LaNiO6Re (space group P312) | ML-r2SCAN+U and HSE06 | ε∞: 5.04
AsOs3S6Si3Tl3 (space group R3m) | ML-HSE06 hybrid DFT | ε∞: 11.6
HgS4SiSr (space group Pnn2) | ML-r2SCAN meta-GGA | ion-clamped dielectric constant (r²SCAN): 5.33
YPdTaO6 (space group Pna21) | ML-HSE06 hybrid DFT | ε∞: 5.92
MgNO2Ta (space group Pmc21) | ML-HSE06 hybrid DFT | ε∞: 5.25
Hf4Zr9N10O11 (space group P4/m) | ML-r2SCAN meta-GGA | ε∞: 6.89
TiH8Pt2C14S12 (space group P21) | ML-r2SCAN meta-GGA | ε∞: 4.91
BaCa2MgSi2O8 (space group P-3) | ML-r2SCAN meta-GGA | ion-clamped dielectric constant (r²SCAN): 3.10